Surrogate-model predictions

amorphous Ta2O5-Nb2O5 (molar ratio 85:15) by ML-r²SCAN+rVV10 (remark: a learned potential made the glass) => E 88 GPa
CeAuCd [Cmcm] by ML-DFT (r2SCAN) => modulus of rigidity 25.6 GPa
a-Ti0.7La0.3O1.85 deposited on germanium by ML-r²SCAN with hybrid band edges (remark: a learned potential made the glass; this method failed a lab check) => conduction band offset ΔEc (positive if lower in Ge) 1.68 eV
α-In2Se3 monolayer (tetrahedral indium down) in contact with tantalum nitride (100) by ML-r²SCAN+rVV10 with HSE06 band edges (remark: this method failed a lab check) => Schottky barrier height for electrons 0.15 eV